Properties predicted by machine learning for materials that may not exist (not calculations)

With ML-r²SCAN+rVV10, we obtain for I4/mmm Y2BiO2(101) on Fm-3m CaF2(111) (remark: this method failed a lab check) an ideal work of separation of 0.7 J/m².

With ML-r²SCAN+rVV10, we obtain for Hg3Sb2As4 (C2/c) a bulk modulus of 34 GPa.

Calculations on NbN(10-10) [P-6m2]/SrZrO₃(101) [Pnma], lattice match 3 with ML-r²SCAN+rVV10 with HSE06 band edges (remark: this method failed a lab check) yield a barrier height ΦBn of 2.6 eV.

Calculations on the (11-20) surface of La3FeGaTe7 (P63) (from the bulk band edges) with ML-r²SCAN yield an ionization energy of 3.9 eV.

With ML-HSE06, we obtain for La₄AlO₇ (Cm) a predicted electronic band gap of 1.4 eV.

Calculations on ErBe₁₃ (Fm-3c) with ML-r²SCAN yield a shear modulus of 132 GPa.

With ML-r²SCAN with HSE06 band edges, we obtain for an O_As center in Hf₂RhIrAs₂ (Pm) (remark: further charges may be stable) an E(0/+) - E_VBM of 0.1 eV.

With ML-r²SCAN+rVV10, we obtain for the (100) surface plane of Hf₄Zr₂Nb₃Bi₃O₂₄ (Cmc2₁) a surface formation energy of 1.2 J/m².